Machine-learning estimates, not calculations

We ran ML-predicted r2SCAN on Hf migration by the interstitial mechanism in SiC in P63mc (4H, charge +1) and found that its migration barrier is 2.26 eV.